{"compound": "GeIn2O15V4", "space_group": "#121", "method": "ML-r2SCAN+rVV10", "formation energy [eV per atom]": -2.27}
{"compound": "Fe2Si5Ni2Pt2O18", "space_group": "P1", "method": "ML-r2SCAN+U", "shear modulus [GPa]": 53}
{"compound": "K2Se4SiZn", "space_group": "#121", "method": "ML-HSE06+SOC", "hole mass [m_e]": 1.13}
{"compound": "niobium nickel germanide (Nb5NiGe3)", "space_group": "#193", "method": "ML-DFT-r2SCAN", "bulk modulus [GPa]": 193}
{"compound": "magnesium fluoride (100)/lithium(110) interface", "method": "ML-r2SCAN+rVV10", "remark": "this method failed a lab check", "work of separation [J/m²]": 0.49}
{"compound": "trirutile-type Al2O6Te", "system": "(1 0 0) surface plane", "method": "ML-r2SCAN+U", "surface energy [J/m²]": 1.67}
{"compound": "Rh3Zn on amorphous Al2O3", "method": "ML-DFT-r2SCAN", "remark": "a learned potential made the glass; this method failed a lab check", "effective work function [eV]": 4.56}
{"compound": "Ti-terminated Ti2AlC(0001)/titanium nitride (001) interface", "method": "ML-r2SCAN+rVV10", "remark": "this method failed a lab check", "work of separation [J/m²]": 2.97}
{"compound": "bilayer MgPTe3", "method": "ML-r2SCAN+rVV10", "remark": "this method failed a lab check", "work of separation [J/m²]": 0.247}
{"compound": "platinum(111)/1L-MoSi2N4 contact", "method": "ML-r2SCAN+rVV10 with HSE06 band edges", "remark": "this method failed a lab check", "electron barrier [eV]": 1.39}
{"compound": "Ge10O36Rb12Si5", "space_group": "#2", "method": "ML-r2SCAN+D4", "formation energy [eV per atom]": -2.25}
{"compound": "KMgBi intermetallic", "space_group": "#129", "system": "N_i", "method": "an ML model of the study of a defect (r2SCAN+rVV10, against HSE06's band edges)", "remark": "further charges may be stable", "defect's formation energy in mid-gap, under the growth that favours it [eV]": 2.47}
{"compound": "As3Mn2Ni2P", "space_group": "#59", "system": "(1 0 1) surface plane", "method": "ML-DFT-r2SCAN", "work function [eV]": 4.89}
{"compound": "ruthenium dioxide (110)/1L-SnS contact", "method": "ML-r2SCAN+rVV10", "unrelaxed work of separation [J/m²]": 1.90}
{"compound": "La53Al3Ag8 intermetallic", "space_group": "#4", "system": "lanthanum interstitial migration, path: the easiest", "method": "ML-r2SCAN on a learned potential's paths", "migration barrier [eV]": 0.38}
{"compound": "CaCuSScTe2", "space_group": "#63", "system": "copper interstitial migration, ion charge: 1, path: the easiest", "method": "ML-HSE06 on a learned potential's paths", "migration barrier [eV]": 0.28}